Values estimated by a neural network for possibly hypothetical materials (not calculations):

[ML-r2SCAN meta-GGA] O₇Se₂Zn (space group No. 2): speed of sound (transverse waves) = 2.22 km s⁻¹
[ML-r2SCAN meta-GGA] N₆Pd₈Zr₉ (space group No. 155): speed of sound (transverse waves) = 2.91 km s⁻¹